Surrogate-model predictions for known or invented materials (not simulated directly)

Compound  Space group  Case  Method  Result
RbTl₂Sn₂(001) slab  I4/mmm  -  ML-r2SCAN+rVV10  WF 2.94 eV
SPtAs₈(011) slab  P1̄  -  ML-r2SCAN+rVV10  WF 5.00 eV
antifluorite Na₂Te  -  -  ML-r2SCAN, over all directions  effective mass of electrons 0.234 m_0
As2Te2S  Pnma  carriers: electrons  ML-HSE06 with spin-orbit coupling where it matters  effective mass of electrons 0.221 m_0